# Predictions of a model fitted to DFT for real and hypothetical materials (not calculations)

Q: What does ML-r²SCAN+rVV10 give for a film of NaCl(100) on Sr(10-11) (remark: this method failed a lab check)?
A: The interfacial work of separation is 0.4 J/m^2.